Estimates, from a fitted model

Columns: ML-estimated band-gap energy [eV]; ML-estimated formation enthalpy [eV/at.]
LiMg0.95Zn0.05Bi [F-43m] = 0.43 -0.50
Si0.02Ge0.98 = 0.74 -0.03
CdSe0.94Te0.06 = 1.7 -0.71
CsGdCdS3 = 3.5 -1.67
Zr0.97Co0.03O2 = 4.7 -3.75
YbBr3O9 = 3.8 -0.66
YGaTe3 = 0.8 -1.02
Nd2MoCoO6 = 0.54 -2.79